Estimates for ideal, clean interfaces

formula, method, remark, ideal work of separation (W_sep) [J/m^2]
titanium trialuminide (112) covered by molybdenum diphosphide (010), ML-predicted r²SCAN+rVV10, -, 2.27
BaAg₂(112) covered by TaMoN(001), ML-predicted r²SCAN+rVV10, -, 1.2
zirconium disilicide (021) covered by ZrRu(100), ML-predicted r²SCAN+rVV10, -, 4.25
CaAgAs(0001) covered by PdCoO₂(0001), ML-predicted r²SCAN+rVV10, this method failed a lab check: work of separation, 2.69